Estimates for ideal, clean interfaces

With estimated r2SCAN+rVV10, we obtain for cubic ThN (100)/trigonal Ag2BaS2 (0001) (remark: this method failed a lab check: work of separation) a work of separation of 1.6 J/m².
Calculations on γ-AgI (110)/cubic GaN (100) with estimated r2SCAN+rVV10 yield a work of separation of 1.1 J/m².
With estimated r2SCAN+rVV10, we obtain for fcc Pd (110)/L10 MnPt (110) a work of separation of 4 J/m².
Calculations on α-Ti3AlC2 (0001)/trigonal ZrS2 (0001) with estimated r2SCAN+rVV10 (remark: this method failed a lab check: work of separation) yield a work of separation of 2.7 J/m².
With estimated r2SCAN+rVV10, we obtain for hexagonal WC (10-11)/cubic CoSi (111) a work of separation of 4.4 J/m².
Calculations on R-3m Ba2NF(0001) on Pnma GeSe(100) with estimated r2SCAN+rVV10 yield a work of separation of 0.4 J/m².
Calculations on hexagonal LiPd (10-11)/orthorhombic P2O5 (100) with estimated r2SCAN+rVV10 (remark: this method failed a lab check: work of separation) yield a work of separation of 0.8 J/m².
Calculations on α-Ti3AlC2 (0001)/rhombohedral Sr3P2O8 (0001) with estimated r2SCAN+rVV10 (remark: this method failed a lab check: work of separation) yield a work of separation of 0.7 J/m².
Calculations on monoclinic MoO2 (010)/tetragonal YSi2 (001) with estimated r2SCAN+rVV10 yield a work of separation of 1.9 J/m².
Calculations on CsCl-type LiTl (100)/Chevrel-phase Mo3Te4 (01-12) with estimated r2SCAN+rVV10 yield a work of separation of 1.2 J/m².
With estimated r2SCAN+rVV10, we obtain for D03 Fe3Al (100)/rhombohedral CuFeO2 (01-12) (remark: this method failed a lab check: work of separation) a work of separation of 2 J/m².
Calculations on rutile RuO2 (110)/cubic YZn (100) with estimated r2SCAN+rVV10 yield a work of separation of 5.2 J/m².
Calculations on B2 VTc (110)/hexagonal Co (10-11) with estimated r2SCAN+rVV10 yield a work of separation of 4.9 J/m².
Calculations on Cmc21 ZrGeTe4(010) on P63/mmc K3Bi(0001) with estimated r2SCAN+rVV10 yield a work of separation of 0.5 J/m².
With estimated r2SCAN+rVV10, we obtain for Pnma CaZrO3(010) on P-4m2 Ga2AsP(100) [zincblende (110)] a work of separation of 1.1 J/m².
With estimated r2SCAN+rVV10, we obtain for cubic TaN (100)/rhombohedral HgIn (10-14) a work of separation of 1.4 J/m².
Calculations on cubic Laves phase ScNi2 (111)/rhombohedral RbPrSe2 (10-11) with estimated r2SCAN+rVV10 (remark: this method failed a lab check: work of separation) yield a work of separation of 1.1 J/m².
With estimated r2SCAN+rVV10, we obtain for cubic TmAu (110)/tetragonal CaMoO4 (001) (remark: this method failed a lab check: work of separation) a work of separation of 1.6 J/m².
With estimated r2SCAN+rVV10, we obtain for γ′-Cu3Al (100)/orthorhombic YGe (001) a work of separation of 2.1 J/m².
Calculations on Fm-3m Au(100) on C2/m Pt3Si(110) with estimated r2SCAN+rVV10 yield a work of separation of 2.7 J/m².
With estimated r2SCAN+rVV10, we obtain for P63/mmc GaS(0001) on R-3m KTbS2(0001) a work of separation of 0.2 J/m².
Calculations on fcc Pb (100)/tetragonal AgGaSe2 (101) with estimated r2SCAN+rVV10 (remark: this method failed a lab check: work of separation) yield a work of separation of 0.6 J/m².
With estimated r2SCAN+rVV10, we obtain for cubic AlAs (110)/cubic ZnGa2O4 (110) a work of separation of 1.8 J/m².
With estimated r2SCAN+rVV10, we obtain for cubic ZrMo2 (111)/hexagonal BeO (0001)A (remark: this method failed a lab check: work of separation) a work of separation of 2.9 J/m².